Surrogate-model predictions for possibly hypothetical materials (not simulated directly).

[ML-r²SCAN+rVV10 and r²SCAN] Ni2TeO3 (space group P3m1): longitudinal d_max = 21 pC/N
[ML-r²SCAN+U] Ba3ZnMo2O9 (space group C2): longitudinal d_max = 7 pC/N
[ML-r²SCAN+rVV10 and r²SCAN] Ag3NbTe2S2 (space group Cmm2): longitudinal d_max = 6 pC/N
[ML-r²SCAN] Sr2BiGaO5 (space group Cmc2_1): longitudinal d_max = 7 pC/N
[ML-r²SCAN+rVV10 and r²SCAN] ordered Ag3Ta0.5Nb0.5S4 (space group P-4m2): longitudinal d_max = 3 pC/N
[ML-r²SCAN+rVV10 and r²SCAN] Ag2ZnSiTe3Se (space group Cm): longitudinal d_max = 4 pC/N
[ML-r²SCAN+U and HSE06] CoLa2SnO6 (space group R3): longitudinal d_max = 17 pC/N
[ML-r²SCAN+rVV10 and r²SCAN] In2SiSe5 (space group Cm): longitudinal d_max = 13 pC/N
[ML-r²SCAN] K12BaCoSe4O4 (space group P6_3mc): longitudinal d_max = 9 pC/N
[ML-r²SCAN] ordered CdTe0.5S0.5 (space group P-4m2): longitudinal d_max = 5 pC/N
[ML-r²SCAN] CaHf4O9 (space group I-4): longitudinal d_max = 12 pC/N
[ML-r²SCAN and PBEsol+U] ZrIn3CuGe2S9 (space group R3): longitudinal d_max = 14 pC/N
[ML-r²SCAN and PBEsol+U] La6MnSn2Se14 (space group P3): longitudinal d_max = 32 pC/N
[ML-r²SCAN] NaH2AsO4 (space group Pna2_1): longitudinal d_max = 8 pC/N
[ML-r²SCAN+U and HSE06] MgSrW2O8 (space group P1): longitudinal d_max = 3 pC/N
[ML-r²SCAN+rVV10 and r²SCAN] SF4 (space group P2_12_12_1): longitudinal d_max = 4 pC/N
[ML-r²SCAN+rVV10 and r²SCAN] ordered GeSe0.5S0.5 (space group Pmc2_1): longitudinal d_max = 9 pC/N
[ML-r²SCAN+rVV10 and r²SCAN] KCu2NbS4 (space group Ama2): longitudinal d_max = 11 pC/N
[ML-r²SCAN and HSE06] Sr2BiZn2GaO7 (space group Ima2): longitudinal d_max = 8 pC/N
[ML-r²SCAN] MgZn3O4 (space group P-43m): longitudinal d_max = 7 pC/N
[ML-r²SCAN+U and HSE06] MgMnGaO4 (space group P4122): longitudinal d_max = 0 pC/N
[ML-r²SCAN+rVV10 and r²SCAN] Ge8TeSe3S9O3 (space group P3m1): longitudinal d_max = 5 pC/N
[ML-r²SCAN and HSE06] SrPtPoO6 (space group P312): longitudinal d_max = 3 pC/N
[ML-r²SCAN+U and HSE06] GaO(VO4) (space group Cc): longitudinal d_max = 21 pC/N